Machine-learning estimates, not calculations

[ML-r2SCAN+rVV10] InSe(0001) (P6_3/mmc)/tetragonal PtS(100): separation work = 0.67 J m-2
[ML-r2SCAN+rVV10] B2 TbZn(100)/cubic CsPbBr3(110) (remark: this method failed a lab check: work of separation): separation work = 1.65 J m-2